Surrogate-model predictions

[ML-r2SCAN+rVV10] orthorhombic PtSi (100)/rhombohedral RbSmO2 (0001) stack (remark: this method failed a lab check: work of separation): work of separation per unit area = 0.79 J/m^2
[ML-r2SCAN+rVV10] C-type Lu2O3 (110)/C-type Dy2O3 (110) stack: work of separation per unit area = 2.88 J/m^2
[ML-r2SCAN+rVV10] hexagonal YB2 (10-11)/tetragonal AlInAs2 (100) [zincblende (110)] stack (remark: this method failed a lab check: work of separation): work of separation per unit area = 1.66 J/m^2
[ML-r2SCAN+rVV10] P63/mcm Zr5Si3(10-10) on Fm-3m SrF2(110) (remark: this method failed a lab check: work of separation): work of separation per unit area = 1.14 J/m^2
[ML-r2SCAN+rVV10] Ni (001)/B-terminated HfB2 (0001) (remark: this method has passed no lab check, and failed one on pairs that react): interface separation energy = 5.43 J/m^2
[ML-r2SCAN+rVV10] Tl(0001) on TiB(210) (FeB structure) (remark: this method has passed no lab check, and failed one on pairs that react): interface separation energy = 1.68 J/m^2
[ML-r2SCAN+rVV10] Pt (111)/MoSi2 (110) (remark: this method has passed no lab check, and failed one on pairs that react): interface separation energy = 4.23 J/m^2
[ML-r2SCAN+rVV10] cubic InP (110)/cubic Rb2Se (110) stack: work of separation per unit area = 0.62 J/m^2
[ML-r2SCAN+rVV10] C15 YRh2 (100)/cubic MgAu (100) stack: work of separation per unit area = 2.73 J/m^2
[ML-r2SCAN+rVV10] I4/m Ti5Te4(110) on P-3m1 La2O3(01-11) (remark: this method failed a lab check: work of separation): work of separation per unit area = 1.41 J/m^2
[ML-r2SCAN+rVV10] Ta (110)/TiSi (210) (remark: this method has passed no lab check, and failed one on pairs that react): interface separation energy = 4 J/m^2
[ML-r2SCAN+rVV10] tetragonal CsAuCl3 (112)/pyrochlore Ca2Nb2O7 (110) stack: work of separation per unit area = 0.23 J/m^2
[ML-r2SCAN+rVV10] Ni(111) on C(110) (diamond structure) (remark: this method failed its lab check): interface separation energy = 4.65 J/m^2
[ML-r2SCAN+rVV10] L21 Co2FeAl (111)/C15 MgCu2 (100) stack: work of separation per unit area = 3.28 J/m^2
[ML-r2SCAN+rVV10] Pmmn RuB2(001) on Fm-3m Mg2Sn(110) (remark: this method failed a lab check: work of separation): work of separation per unit area = 2.67 J/m^2
[ML-r2SCAN+rVV10] Pm-3m PrCd(110) on P4/nmm LaCuOS(001) (remark: this method failed a lab check: work of separation): work of separation per unit area = 2.14 J/m^2